Surrogate-model predictions

ScSb(100) (Fm-3m) on top of CoGe$_{2}$(111) (Cmce) by surrogate r2SCAN+rVV10 => interfacial work of separation 1.24 J/m^2
ScSi(010) (Cmcm) on top of RbYS$_{2}$(10-14) (R-3m) by surrogate r2SCAN+rVV10 (remark: this method failed a lab check: work of separation) => interfacial work of separation 0.99 J/m^2
TaRu(110) (P4/mmm) on top of V$_{2}$C(010) (Pbcn) by surrogate r2SCAN+rVV10 => interfacial work of separation 5.11 J/m^2
LiPb(01-12) (R-3m) on top of Bi$_{12}$SiO$_{20}$(110) (I23) by surrogate r2SCAN+rVV10 (remark: this method failed a lab check: work of separation) => interfacial work of separation 1.01 J/m^2
Mg(0001) (P6$_{3}$/mmc) on top of VB(010) (Cmcm) by surrogate r2SCAN+rVV10 => interfacial work of separation 2.73 J/m^2
Cmmm BiTi8O7(010) on Fm-3m NbN(100) by surrogate r2SCAN+rVV10 => interfacial work of separation 2.16 J/m^2
I4/mmm Pt2Si(112) on Pnma LaGaO3(100) by surrogate r2SCAN+rVV10 (remark: this method failed a lab check: work of separation) => interfacial work of separation 1.56 J/m^2
Pt$_{3}$Ge(101) (I4/mcm) on top of Ta$_{2}$N(11-2-1) (P-31m) by surrogate r2SCAN+rVV10 => interfacial work of separation 4.1 J/m^2
In(001) (I4/mmm) on top of LiGa(100) (Fd-3m) by surrogate r2SCAN+rVV10 => interfacial work of separation 1.22 J/m^2
TaMoN(001) (P4/nmm) on top of NbSb$_{2}$(001) (C2/m) by surrogate r2SCAN+rVV10 => interfacial work of separation 1.98 J/m^2
Fe(110)–β-silicon nitride-structured Si$_{3}$N$_{4}$(0001) interface by surrogate r2SCAN+rVV10 (remark: this method failed its lab check) => interfacial work of separation 3 J/m^2
Sc(0001)–KBr(001) interface by surrogate r2SCAN+rVV10 (remark: this method failed a lab check: a work of adhesion's change between two substrates) => interfacial work of separation 0.53 J/m^2
Ru$_{7}$B$_{3}$(11-20) (P6$_{3}$mc) on top of Th(111) (Fm-3m) by surrogate r2SCAN+rVV10 => interfacial work of separation 4.68 J/m^2
InTe(100) (Fm-3m) on top of PtGeSe(010) (Pca2$_{1}$) by surrogate r2SCAN+rVV10 (remark: this method failed a lab check: work of separation) => interfacial work of separation 0.74 J/m^2
ZrB$_{12}$(110) (Fm-3m) on top of Nb$_{3}$Sn(110) (Pm-3n) by surrogate r2SCAN+rVV10 => interfacial work of separation 6.29 J/m^2
P63/mmc MoS2(0001) on Fm-3m AgCl(100) by surrogate r2SCAN+rVV10 => interfacial work of separation 0.44 J/m^2
MnPt(110) (P4/mmm) on top of PtGe(001) (Pnma) by surrogate r2SCAN+rVV10 => interfacial work of separation 2.77 J/m^2
FeAs$_{2}$(010) (Pnnm) on top of RbGeI$_{3}$(110) (Pm-3m) by surrogate r2SCAN+rVV10 => interfacial work of separation 0.46 J/m^2
CsPbBr$_{3}$(100) (Pm-3m) on top of NdOBr(001) (P4/nmm) by surrogate r2SCAN+rVV10 => interfacial work of separation 0.33 J/m^2
Os(0001) (P6$_{3}$/mmc) on top of ZrGe$_{2}$(001) (Cmcm) by surrogate r2SCAN+rVV10 => interfacial work of separation 3.44 J/m^2
P6/mmm MgB2(10-11) on I4/mmm Mn2Au(001) by surrogate r2SCAN+rVV10 => interfacial work of separation 2.97 J/m^2
MgB$_{2}$(10-11) (P6/mmm) on top of SrTe(100) (Fm-3m) by surrogate r2SCAN+rVV10 (remark: this method failed a lab check: work of separation) => interfacial work of separation 0.62 J/m^2
YSF(0001) (P6$_{3}$/mmc) on top of Ac$_{2}$O$_{3}$(0001) (P-3m1) by surrogate r2SCAN+rVV10 => interfacial work of separation 1.43 J/m^2
Be(0001)–ZnO(10−10) interface by surrogate r2SCAN+rVV10 (remark: this method failed a lab check: a work of adhesion's change between two substrates) => interfacial work of separation 1.75 J/m^2
Fm-3m Pb(111) on Pm-3n W(111) by surrogate r2SCAN+rVV10 => interfacial work of separation 3.15 J/m^2
P63/mmc Hf(10-11) on Im-3m Mo(111) by surrogate r2SCAN+rVV10 => interfacial work of separation 4.31 J/m^2
LaSb(100) (Fm-3m) on top of CdCN$_{2}$(01-12) (R-3m) by surrogate r2SCAN+rVV10 (remark: this method failed a lab check: work of separation) => interfacial work of separation 0.77 J/m^2
KErS$_{2}$(10-14) (R-3m) on top of HfZrO$_{4}$(001) (P-1) [baddeleyite (001)] by surrogate r2SCAN+rVV10 => interfacial work of separation 0.93 J/m^2
P6/mmm ScB2(0001) on P-3m1 Ge2As2Te5(0001) by surrogate r2SCAN+rVV10 (remark: this method failed a lab check: work of separation) => interfacial work of separation 2.03 J/m^2
Pd(110) (Fm-3m) on top of CdSiAs$_{2}$(110) (I-42d) by surrogate r2SCAN+rVV10 (remark: this method failed a lab check: work of separation) => interfacial work of separation 2.79 J/m^2
Ti(0001) on N-ended TaN(10−12) (tungsten carbide structure) by surrogate r2SCAN+rVV10 (remark: this method has passed no lab check, and failed one on pairs that react) => interfacial work of separation 4.83 J/m^2
TiSb$_{2}$(110) (I4/mcm) on top of V$_{3}$Si(100) (Pm-3n) by surrogate r2SCAN+rVV10 => interfacial work of separation 2.66 J/m^2